# Predictions of a model fitted to DFT (not first-principles results)

At the ML-r2SCAN level, cubic Na3AlP3O9N (space group P213) shows a static permittivity of 6.2.

At the ML-r2SCAN level, Sc3Fe7Sn2 (space group R-3m) shows a shear modulus of 65 GPa.

At the ML-r2SCAN+rVV10 with HSE06 band edges level, a fluorine atom occupying a selenium lattice site (FSe) in rhombohedral Ge2TeSe (space group R3m) (remark: further charges may be stable) shows a transition level above valence band (+1/0) of 0.1 eV.

According to ML-r2SCAN, Cs3OsO5 (space group Cmcm) has an estimated band gap of 0.3 eV.

According to ML-HSE06+SOC, the junction between Al0.375Ga0.625As0.1875Sb0.8125 and Al0.625In0.375Sb, pseudomorphic on GaSb(001) (remark: this method failed a lab check) has an electron barrier from the first layer into the second of 0.3 eV.

At the ML-r2SCAN+rVV10 level, the TaN(110)–1L arsenene interface shows a unrelaxed work of separation of 3.1 J/m².

According to ML-r2SCAN+rVV10, R3c BiAlO3(11-20) on F-43m HoNiSb(110) (remark: this method failed a lab check) has a work of separation of 2.2 J/m².

At the ML-r2SCAN+rVV10 level, a-SiAlON (32.6 at.% Si, 5.7 at.% Al, 37.6 at.% O and 24.1 at.% N) (remark: a learned potential made the glass) shows a Young's modulus of 145 GPa.

At the ML-r2SCAN level, Ni3RhAl4 (space group P4/mmm) shows a phonon-limited resistivity at 300 K of 8 μΩ cm.

At the ML-r2SCAN level, orthorhombic Hf3MoO (space group Cmcm) shows a phonon-limited resistivity at 300 K of 52 μΩ cm.

At the ML-r2SCAN level, orthorhombic ScNbB4 (space group Pbam) shows a shear modulus of 203 GPa.

According to ML-r2SCAN+rVV10, monoclinic ReTeS (space group C2/c) (temperature: 300) has a mean lattice thermal conductivity with one isotope of each element at 300 K by the Boltzmann equation in r2SCAN of 24 W/(m K).

According to ML-r2SCAN, monoclinic Al2WO5 (space group C2/m) has an energy of formation of -2.8 eV/atom.

According to ML-r2SCAN+rVV10 with HSE06 band edges, P-3m1 SrMg2Sb2(0001) on P63/mmc MoSe2(0001) has a valence offset (film less substrate) of 1.1 eV.

According to ML-r2SCAN, Ga and In on each other's sites in In3GaN4 (space group Cm) (charge: 0) has an energy to exchange two nearby atoms of -0.4 eV.

At the ML-r2SCAN with HSE06's shift level, a-ZrHfBiON (14.6 at.% Zr, 12.4 at.% Hf, 9.5 at.% Bi, 54.7 at.% O and 8.9 at.% N) (remark: a learned potential made the glass; this method failed a lab check) shows an estimated Tauc gap of 3.4 eV.

At the ML model of a dielectric-dependent hybrid+SOC level, KNbO3/BaHf0.25Ti0.75O3 on LaAl0.5Y0.5O3(001) (remark: this method failed a lab check) shows a hole barrier from the first layer into the second of 0.1 eV.

At the ML-HSE06+SOC level, the junction between Cd0.6875Zn0.3125Se and In0.3125Al0.6875As0.9375P0.0625, pseudomorphic on Zn0.625Cd0.375Se(001) (remark: this method failed a lab check) shows an electron barrier from the first layer into the second of 0.9 eV.

According to ML-r2SCAN, crystalline NbN/amorphous HfSiO4 (remark: a learned potential made the glass) has a unrelaxed work of separation of 1.3 J/m².

At the ML-r2SCAN level, NiCu6Zn5 (space group Cmmm) shows an energy of formation of -0.1 eV/atom.

According to ML-r2SCAN, inverse spinel Zn2SnO4 (space group P4322) has a mean linear thermal expansion at 300 K of 7 ppm/K.

According to ML-revTPSS, hexagonal La2Ta9Al3Mo3 (space group P63/mmc) has an energy of formation of -0.1 eV/atom.

According to ML-r2SCAN with HSE06 band edges, a beryllium-on-cadmium antisite (BeCd) in orthorhombic CdBe2Te3 (space group Cmc21) (in the growth that favours it most) (remark: further charges may be stable) has a formation energy with Fermi level in mid gap of 0.1 eV.

At the ML-r2SCAN+rVV10 level, amorphous N41Sr30Si29 at 2.561 g/cm³ (remark: a learned potential made the glass) shows a Young's modulus of 86 GPa.